Read every value below as a machine-learned estimate of what the stated method would give, not as a calculation or measurement. Some random noise has been added.

In ML-predicted r2SCAN+rVV10, the work of separation (relaxed separated slabs minus the joined interface, per unit area, with the impurity on its preferred side) associated with TiN(001) on polar orthorhombic hafnia-type ZrO2(100) with F at a dose of 2.3e14 cm^-2 between them (remark: this method failed a lab check: a work of adhesion's change between two substrates) is 2.09 J/m2.
Within ML-predicted HSE06, the binding energy (neutral pair relative to its separate neutral parts, positive if bound) for the nearest-neighbour configuration of a single B interstitial and B occupying one Ge site in SiGe comes to 2.25 eV.
For a vacancy with one P on neighbouring lattice sites in Si (Fd-3m) with the Nb interstitial attached, we find the ML-predicted HSE06 neutral-interstitial binding energy to be about 3.2 eV.
Density functional theory with ML-predicted r2SCAN puts the segregation energy per dopant atom for the S-on-Si substitution at the interface between amorphous In0.8Nb0.2O1.7 and Si(001) (remark: an idealized interface; a learned potential made the glass) at about -1.05 eV.
In the case of the 1NN complex of Mg occupying one Si site with F on the O sublattice in HfSiO4, the defect-pair binding energy (all species neutral, positive for attraction) from ML-predicted HSE06 is 6.70 eV.
The value we adopt for the ML-predicted HSE06 neutral complex binding energy of vanadium at an interstitial site and Ga occupying one Si site in adjacent positions in the SiGe lattice is 1.8 eV.
Based on ML-predicted r2SCAN, the dopant segregation energy (positive if the dopant prefers the semiconductor interior to every interface site) for a single Mo interstitial located at the Si(001)/GdSi2 (ThSi2 type) boundary (remark: an idealized interface) is estimated at -3.0 eV.
Turning to one Zn atom in an interstitial position at the HfGa3/Si(110) interface (remark: an idealized interface), the ML-predicted r2SCAN minimum segregation energy (interface minus semiconductor interior, at the most favourable site) amounts to -1.6 eV.
If you need the dopant segregation energy (positive if the dopant prefers the semiconductor interior to every interface site) for one Zn atom in an interstitial position sitting between the Hf5Ge3 (Mn5Si3 type) film and the SiGe(001) surface (remark: an idealized interface), ML-predicted r2SCAN gives -2.3 eV.
